Estimates, from a fitted model

compound | ML-estimated Debye temperature [kelvin]
EuTl2Ge: 134
Dy2Al3Sb4: 243
B3Co4Zn: 603
Lu0.48Sc0.52MnSi: 393
Ca3Cu6Sn6Sb6As4: 221
LaIr4Sb12: 255
CaSi3Au: 382
K2AlIn2Br11: 119